Estimates, from a fitted model

For each compound: ML-estimated forbidden gap [electronvolts]; ML-estimated bulk modulus B [gigapascals]
Nb11(CaO6)5 = 3.74 130
K2.25Na0.75Al2As3S12 = 2.56 19.4
PtBa3Se7 = 1.25 39.2
CoTb0.2V1.8O6 = 1.64 79
GaP0.9Sb0.1 = 1.95 83
GaBP2 = 2.12 125
V2MgRb2O7 = 3.28 35.4
Bi2ClInO4 = 2.40 75
BaTe4Cu2As = 0.81 33.8
Pd3MgCs2S8 = 1.44 28.8
Ba2PBiSe5 = 1.49 31.6
Sr2YSbO6 = 4.14 144
Rb2Te0.8Se0.2 = 2.64 13.5
Na0.7K0.3Cl = 8.28 23.0
FeP0.9Te0.1O4 = 2.46 84
Bi0.75Sb1.25Te2S = 0.33 41.9
SrMnGe1.7Si0.3O6 = 3.38 94
CdSiAg2Se4 (I-4) = 1.98 53
Ga2MgSiSe6 = 2.85 41.3
K3Ta3Bi2O12 (P-62m) = 3.32 99
PbNaCO3F = 4.40 45.3
AlLuSiS5 = 3.33 59
Hg3MnP3H3O13 = 3.30 71
Mo2Ni2SeO5 = 0.96 161